Machine-learning estimates, not calculations

{"compound": "TmIn3(111) on top of CaF2(111)", "method": "surrogate r2SCAN+rVV10", "remark": "this method failed a lab check: work of separation", "work of separation [J/m²]": 0.61}
{"compound": "Im-3m Ta(111) on P63/mmc Tm(10-11)", "method": "surrogate r2SCAN+rVV10", "work of separation [J/m²]": 3.35}